Machine-learning estimates for possibly hypothetical materials:

ML-r2SCAN+rVV10 run on Al(111) on Al-ended Ti2AlC(0001) (211 MAX structure) (remark: this method failed a lab check) finished: work of separation = 2.10 J/m²